{"formula": "tetragonal PbTiO3 (100)/cubic PbTe (100)", "xc": "ML-r²SCAN+rVV10 with HSE06 band edges", "hole barrier from PbTiO3 into PbTe [eV]": -1.73}
{"formula": "Bi2TeS2(0001)", "sg": "R-3m", "xc": "ML-r²SCAN+rVV10", "ionization potential [eV]": 6.31}
{"formula": "TiFe12Ni7Pd8", "sg": "C2/c", "xc": "ML-r2SCAN meta-GGA", "predicted bandgap [eV]": 0.00}
{"formula": "Hf4GaC2(0001)", "sg": "R-3m", "xc": "ML-RPBE", "DFT-RPBE adsorption energy E_ads of N [eV]": -2.63}
{"formula": "In (101) in contact with Ga2O3 (010) (β-gallia type)", "xc": "ML-r²SCAN+rVV10 with HSE06 band edges", "electron Schottky barrier [eV]": 0.99}
{"formula": "GaAs0.875P0.125/InP interface on Al0.9375Ga0.0625As(001)", "xc": "ML-HSE06+SOC", "remark": "this method failed a lab check", "hole barrier from GaAs0.875P0.125 into InP [eV]": 0.26}
{"formula": "melt-quenched amorphous Zr–Ta–Lu–O (22.9 at.% Zr, 8.1 at.% Ta, 1.3 at.% Lu and 67.8 at.% O)", "xc": "ML-r2SCAN meta-GGA", "remark": "a learned potential made the glass", "static dielectric constant": 22.5}
{"formula": "N8H12O2", "sg": "P-1", "xc": "ML-r²SCAN+rVV10", "effective mass of holes [m₀]": 6.5}
{"formula": "LaCo2GeSi", "sg": "I4mm", "case": "Si_Co + Co_Si antisite pair, charge: 0", "xc": "ML-r2SCAN meta-GGA", "antisite pair formation energy (nearby sites) [eV]": 1.89}
{"formula": "Mg3Sc2GeS4", "sg": "C2/m", "xc": "ML-r²SCAN+rVV10", "rigidity modulus [GPa]": 54}
{"formula": "Ir3Rh/HfSiO4 interface", "xc": "ML-r2SCAN meta-GGA", "remark": "a learned potential made the glass; this method failed a lab check", "effective work function [eV]": 5.07}
{"formula": "In0.375Ga0.625As0.0625Sb0.9375/AlAs0.375Sb0.625 interface on GaSb(001)", "xc": "ML-HSE06+SOC", "remark": "this method failed a lab check", "electron barrier from In0.375Ga0.625As0.0625Sb0.9375 into AlAs0.375Sb0.625 [eV]": 0.39}
{"formula": "TiN (001) in contact with anti-rutile-structured Ti2N (111)", "xc": "ML-r²SCAN+rVV10", "remark": "this method failed a lab check", "ideal work of separation (W_sep) [J/m^2]": 2.58}
{"formula": "ZnAl2SiN4", "sg": "P-1", "xc": "ML-r2SCAN meta-GGA", "effective mass of holes [m₀]": 1.64}
{"formula": "SrCa3(CO3)4", "sg": "R32", "xc": "ML-r²SCAN, quasi-harmonic to first order", "direction-averaged linear expansion coefficient α_L(300 K) computed with the r2SCAN functional [ppm/K]": 10.1}
{"formula": "Ba2Rh2Sc3", "sg": "C2/m", "case": "neutral Sc vacancy, Sc-rich", "xc": "ML-r2SCAN meta-GGA", "ΔE_f [eV]": 1.87}